Estimates, from a fitted model

Columns: ML-estimated electrical resistivity [μΩ cm]; ML-estimated volume per atom [Å³]; ML-estimated Young's modulus E [GPa]; ML-estimated formation enthalpy per atom [eV/atom]
Ti4.922Ge2.173Al0.2718Ga0.6342 | 125 16.32 194 -0.63
VGdCoSn | 172 18.67 116 -0.42
RuMn2Se4 | 419 19.70 73 -0.59
monoclinic Mo4Tb2Co3Y3 (C2/c) | 71 19.69 101 -0.11
RbNi7Ge8 | 38.0 15.34 121 -0.29
trigonal Te1.77Fe0.95Co0.05 (P-3m1) | 169 21.7 114 -0.19
Ta2InC | 31.0 15.39 252 -0.44
NbGe | 71 16.62 234 -0.48
ScMn2C | 124 12.39 200 -0.42
Sr3LiN | 81 33.5 24.5 -0.40
NdZr6Ni2CN3 | 103 15.39 223 -1.2
cubic Gd(Sb3Rh)4 (Im-3) | 226 23.7 126 -0.46
VAl5 | 41.7 15.55 182 -0.18
TbF2Pb | 41.1 19.12 64 -2.9
HfNb10Pt7W2 | 85 16.67 233 -0.50
EuRhIr | 72 18.06 149 -0.57
V4Ru2O | 133 12.44 256 -0.78
VSi | 58 13.20 285 -0.52
NiPtO2 | 9.3 10.62 189 -0.9
Pb2Al | 41.1 26.1 40.3 0.01
Zn2N | 45.6 12.54 124 0.02
Y0.98Er0.02Rh2 | 42.0 17.44 176 -0.68
ErP0.9Si0.1 | 66 22.1 148 -1.6
DyGa2Ni2 | 31.8 16.24 106 -0.60
cubic Ba3Rh4Sn13 (Pm-3n) | 126 24.8 83 -0.57
cubic TiSi0.912Ge0.048 (Fm-3m) | 55 14.94 248 -0.78
Ge3Au | 42.9 19.60 76 0.04
Nb15Ir17 | 20.8 15.59 324 -0.52
Al(AgGe)2 | 23.3 18.40 81 0.01
Ca2Ga3Ge | 78 22.3 86 -0.49
NbCo3Pd | 36.2 12.85 242 -0.20
Fe7Co3B8 | 70 8.39 341 -0.33